These notes report only estimates from a machine-learned model of what the named methods would give, not calculations or measurements. Some random noise has been added.

The entry for the W/Ge(001) interface with the Nb interstitial (remark: an idealized interface) records the surrogate r2SCAN segregation energy as -3.1 eV.
The relaxed adhesion energy (work per area to split the interface, minimized over which surface keeps the impurity) that surrogate r2SCAN assigns to the CuZn(110)-on-Sr2TiO4(001) (K2NiF4 structure) interface carrying 4.4e14 atoms/cm² of S (remark: not checked against measurements) is 0.4 J/m2.
Our surrogate HSE06 estimate of the binding energy (energy released when two neutral defects form a neutral pair) for the first-neighbour pair formed by one Sn atom in place of a host Si atom and an interstitial Ru atom in SiGe is -0.10 eV.
The neutral binding energy (referenced to the two isolated neutral defects, positive if pairing is favoured) for the nearest-neighbour configuration of the Zr-on-Si substitution and substitutional Se in Si, according to surrogate HSE06, is 1.63 eV.
In surrogate r2SCAN, the interface segregation energy (referenced to the dopant inside the semiconductor, negative if the best interface site attracts it) associated with one Zr atom in an interstitial position at the interface of Si(110) with an overlayer of PdGa (remark: an idealized interface) is -2.72 eV.
Surrogate r2SCAN predicts the segregation energy (negative when the best interface site is more stable than a site inside the semiconductor) for VIr3 (relaxed from COD 1538096) on Si(111) with Ta at an interstitial site at the interface (remark: an idealized interface) to be -2.0 eV.
Within surrogate r2SCAN, the relaxed separation work (lower of the values for leaving the impurity on the film or on the substrate) for a film of Pd(111) on ZrO2(110) (polar orthorhombic hafnia structure) with O impurities at 1.2e15 cm⁻² at the interface (remark: not checked against measurements) comes to 0.65 J/m².
System: a single Cl interstitial at the plane of contact between amorphous SiO2 and SiGe3(001) (remark: an idealized interface; a learned potential made the glass); functional: surrogate r2SCAN; segregation energy (best interface site versus semiconductor bulk, negative values favour pile-up): -2.9 eV.
Turning to a single Na interstitial at the interface that Si(110) forms with TaIr3 (relaxed from COD 1538001) (remark: an idealized interface), the surrogate r2SCAN interface segregation energy (referenced to the dopant inside the semiconductor, negative if the best interface site attracts it) amounts to -1.9 eV.
Surrogate r2SCAN+rVV10 | an interface holding 0.38 ML of F between RuAl(110) and Re-ended ReB2(0001) (rhenium diboride structure) (remark: this method has passed no lab check, and failed one on pairs that react) | relaxed work of separation (impurity left on the energetically preferred surface) | 2.4 J/m²
Going by surrogate HSE06, the defect-pair binding energy (all species neutral, positive for attraction) for zinc-blende BAs containing one Zn atom in an interstitial position and interstitial O as nearest neighbours should be 1.3 eV.
Method: surrogate r2SCAN; property: best-site segregation energy (interface minus semiconductor interior); structure: the HfGe/Si(001) heterointerface hosting the Cl_i defect (remark: an idealized interface); value: -3.1 eV.
Surrogate HSE06 | interstitial F in the first coordination shell of one Hf atom in an interstitial position in germanium (remark: all defects neutral) | pair binding energy | 2.10 eV
For reference, the surrogate HSE06 neutral-pair binding energy (positive when the pair is more stable than its separate neutral parts) for SiGe (F-43m) containing interstitial Sc and Pt on the Ge sublattice as nearest neighbours is 2.1 eV.
Next is the interface between Os(0001) and wurtzite-type BeO(11-20) containing P at 0.42 monolayer coverage (remark: not checked against measurements), where surrogate r2SCAN puts the separation energy per unit area (after relaxation, impurity kept on the side that minimizes the energy) at 0.10 J/m².
